{"compound": "intermetallic Mn4Co13Ru13", "space_group": "#189", "method": "ML-DFT-r2SCAN", "net spin moment [μB/atom]": 0.054}
{"compound": "rhodium platinum antimonide (RhPtSb2)", "space_group": "#6", "method": "ML-DFT-r2SCAN", "absorptive part of the interband relative permittivity at 2 eV": 20.7}
{"compound": "vanadium copper ruthenium germanide (VCuRuGe)", "space_group": "#119", "method": "ML-DFT-r2SCAN", "incompressibility K [GPa]": 204}
{"compound": "ZrO2 (001) (baddeleyite type)/La (001) interface", "method": "ML-r2SCAN+rVV10", "equilibrium interfacial distance d_0 [Å]": 1.59}
{"compound": "PbWO4", "space_group": "Pnna", "method": "ML-DFT-r2SCAN", "elastic tensor component C44 [GPa]": 33.4}
{"compound": "InAgGeS4", "space_group": "#82", "method": "ML-r2SCAN+rVV10 and r2SCAN", "highest electromechanical coupling k² in the thickness-shear mode [%]": 4.8}
{"compound": "MgIrPt5", "space_group": "P4/mmm", "method": "ML-DFT-r2SCAN", "D(E_F) with spin-orbit interaction [per eV per atom]": 0.93}
{"compound": "samarium beryllium chromium sulfide (Sm3BeCrS7)", "space_group": "#173", "system": "at 300 K", "method": "ML-DFT-r2SCAN", "phonon frequency below which 50% of the heat is carried [cm⁻¹]": 39.6}
{"compound": "intermetallic Ca2PdIr10", "space_group": "#139", "method": "ML-DFT-r2SCAN", "reflectivity at 550 nm [%]": 66.7}
{"compound": "intermetallic NiIrZnMg", "space_group": "#216", "method": "ML-DFT-r2SCAN", "imaginary part of the relative permittivity at 633 nm": 19.1}
{"compound": "ZrTiNiGa", "space_group": "F-43m", "method": "ML-DFT-r2SCAN", "reflectivity at 550 nm [%]": 46.8}
{"compound": "S20Cu3B6", "space_group": "#225", "method": "ML-DFT-r2SCAN", "vibrational Helmholtz energy A_vib at 50 K [meV/atom]": 62.6}